non-crystalline Zr0.38Si0.33Al0.23Hf0.06O1.885; ML-r²SCAN+rVV10 (remark: a learned potential made the glass); density ρ: 4.14 g cm⁻³
amorphous As75Ga14Zn11 oxide; ML-r²SCAN+rVV10 (remark: a learned potential made the glass); density ρ: 4.25 g cm⁻³
non-crystalline Ba0.54Ti0.46O1.46; ML-r²SCAN+rVV10 (remark: a learned potential made the glass); density ρ: 4.72 g cm⁻³
non-crystalline Hf0.8W0.15Si0.05O2.15; ML-r²SCAN+rVV10 (remark: a learned potential made the glass); density ρ: 8.32 g cm⁻³
non-crystalline Ga63Ge5Sb7Se25; ML-r²SCAN+rVV10 (remark: a learned potential made the glass); density ρ: 5.27 g cm⁻³
non-crystalline In0.48Sn0.32Zn0.2O1.56; ML-r²SCAN+rVV10 (remark: a learned potential made the glass); density ρ: 6.62 g cm⁻³
non-crystalline Si0.78Te0.22O2; ML-r²SCAN+rVV10 (remark: a learned potential made the glass); density ρ: 3.06 g cm⁻³
amorphous Hf50Ta26Si24 oxide; ML-r²SCAN+rVV10 (remark: a learned potential made the glass); density ρ: 7.12 g cm⁻³
amorphous Mo74Si26; ML-r2SCAN (remark: a learned potential made the glass); density ρ: 8.61 g cm⁻³
non-crystalline Hf0.61La0.39OxNy (N/(N+O) = 0.21); ML-r²SCAN+rVV10 (remark: a learned potential made the glass); density ρ: 8.17 g cm⁻³
non-crystalline As12Ge9Se79; ML-r²SCAN+rVV10 (remark: a learned potential made the glass); density ρ: 4.25 g cm⁻³
a-In17Ni15P24W44; ML-r2SCAN (remark: a learned potential made the glass); density ρ: 12.18 g cm⁻³
non-crystalline Si0.81Zr0.09Na0.1O1.85; ML-r²SCAN+rVV10 (remark: a learned potential made the glass); density ρ: 2.48 g cm⁻³
amorphous Zn76Ga19Ni5 oxide; ML-r²SCAN+rVV10 (remark: a learned potential made the glass); density ρ: 5.43 g cm⁻³
non-crystalline Si0.67Ba0.21P0.12O1.85; ML-r²SCAN+rVV10 (remark: a learned potential made the glass); density ρ: 3.10 g cm⁻³
non-crystalline Al0.66Hf0.28Ti0.06O1.67; ML-r²SCAN+rVV10 (remark: a learned potential made the glass); density ρ: 5.41 g cm⁻³